Estimates, from a fitted model

ML-estimated polycrystalline bulk modulus [GPa]
Ti0.67Zr0.33, 98
Si2Pd, 139
NaNiSb, 44.9
Ba10As6H2O26, 66
Rb2TiNb4O13, 98
Na3NiPCS7, 25.0
Ca2BiFeO6, 148
InCl3, 13.4
TaGa2, 130
YPt3C, 187
CuH5Os6N, 236
B4H4INO6 [P6/mmm], 26.0
Au0.41Ga0.59, 95
ErFe2B2N, 200
RbCsO, 21.7
ZnSn0.8Zr0.2F6 [R-3], 17.3
TiEr, 62
ErO4Sc, 184
Na3GaSbAs, 27.5
Zn2Ti4O, 150
Ba3CeSiAsO5, 72
K4SnBr6 [R-3c], 12.3
Ba0.05Sr0.95, 12.1
Sr3N2, 61
Bi2.24Ni0.76O4, 69
AlCeCs3F9, 35.4
I4Te5, 14.4
ZnFe2H4NF9, 47.5
Ti2AlAgO6, 150
NaOs0.95Ta0.05O3, 146
BaSrPtO3, 104
Li0.96Na0.04ZnP, 63